Machine-learning estimates, not calculations

## Re(0001) on MoO2(100) (tugarinovite structure)
estimated r2SCAN+rVV10 results
remark: this method has passed no lab check, and failed one on pairs that react
work of separation: 2.13 J/m²

## I4/mmm NbGa3(001) on Cc Cu2SnS3(010)
estimated r2SCAN+rVV10 results
remark: this method failed a lab check: work of separation
work of separation: 1.53 J/m²

## DyH2(110) on BaBiO3(111)
estimated r2SCAN+rVV10 results
remark: this method failed a lab check: work of separation
work of separation: 3.12 J/m²

## Ni2B(110) on PtSi(100)
estimated r2SCAN+rVV10 results
work of separation: 4.43 J/m²

## Rh(001)/TiB(101) interface
estimated r2SCAN+rVV10 results
remark: this method has passed no lab check, and failed one on pairs that react
work of separation: 5.33 J/m²

## Bi(0001) on Ca4As2O(101)
estimated r2SCAN+rVV10 results
remark: this method failed a lab check: work of separation
work of separation: 0.62 J/m²

## NbIr(100) on Ti2Se(100)
estimated r2SCAN+rVV10 results
work of separation: 4.33 J/m²

## CoSi(110) on cubic GaN(100)
estimated r2SCAN+rVV10 results
remark: this method failed a lab check: work of separation
work of separation: 3.81 J/m²

## Fd-3m ScNi2(100) on Cmc21 Cs2S3(010)
estimated r2SCAN+rVV10 results
remark: this method failed a lab check: work of separation
work of separation: 1.67 J/m²

## Nb3Sn(100) on Sr3BiN(100)
estimated r2SCAN+rVV10 results
remark: this method failed a lab check: work of separation
work of separation: 1.89 J/m²

## Sc4C3(100) on Zr3GeO8(001)
estimated r2SCAN+rVV10 results
work of separation: 2.52 J/m²

## ZrPtGe(001) on LaOCl(001)
estimated r2SCAN+rVV10 results
remark: this method failed a lab check: work of separation
work of separation: 0.66 J/m²

## TiSi(001) on ScS(100)
estimated r2SCAN+rVV10 results
work of separation: 1.36 J/m²

## Ta2C(01-11) on TbAs(100)
estimated r2SCAN+rVV10 results
work of separation: 2.08 J/m²

## ThTe(100) on Pd20Te7(01-12)
estimated r2SCAN+rVV10 results
work of separation: 4.17 J/m²

## NbRh3(100) on VB2(10-11)
estimated r2SCAN+rVV10 results
work of separation: 4.48 J/m²

## CoGe2(111) on TiN(100)
estimated r2SCAN+rVV10 results
work of separation: 1.23 J/m²

## Tm(0001) on CaTi2O4(001)
estimated r2SCAN+rVV10 results
work of separation: 2.58 J/m²

## CaSe(100) on CaPtO3(010)
estimated r2SCAN+rVV10 results
work of separation: 1.54 J/m²

## W(110) on MoC(10−10) (tungsten carbide structure)
estimated r2SCAN+rVV10 results
remark: this method has passed no lab check, and failed one on pairs that react
work of separation: 6.11 J/m²

## LaSeF(10-10) on cubic CdS(100)
estimated r2SCAN+rVV10 results
work of separation: 0.81 J/m²

## Fm-3m Ir2P(100) on I4/mcm CuAl2(101)
estimated r2SCAN+rVV10 results
work of separation: 5.18 J/m²

## Mo2C(010) on ZrRu(111)
estimated r2SCAN+rVV10 results
work of separation: 4.64 J/m²

## CrCl3(0001) on GdAlO3(110)
estimated r2SCAN+rVV10 results
work of separation: 0.5 J/m²

## HgCdTe2(001) [zincblende (100)] on ThSe2(100)
estimated r2SCAN+rVV10 results
work of separation: 0.28 J/m²

## VH2(110) on PdSe2(001)
estimated r2SCAN+rVV10 results
remark: this method failed a lab check: work of separation
work of separation: 1.33 J/m²

## NbB2(10-11) on Fe3C(110)
estimated r2SCAN+rVV10 results
work of separation: 3.73 J/m²

## Co2Si(100) on Mo2C(101)
estimated r2SCAN+rVV10 results
work of separation: 5.25 J/m²

## F-43m BAs(110) on Fddd Ag2SeO4(011)
estimated r2SCAN+rVV10 results
work of separation: 1.12 J/m²

## Mo3Ge(100) on Cu3VSe4(100)
estimated r2SCAN+rVV10 results
remark: this method failed a lab check: work of separation
work of separation: 1.83 J/m²

## YbSi2(11-20) on Re(0001)
estimated r2SCAN+rVV10 results
work of separation: 3.45 J/m²

## RhSi(111) on MgBr2(0001)
estimated r2SCAN+rVV10 results
remark: this method failed a lab check: work of separation
work of separation: 0.63 J/m²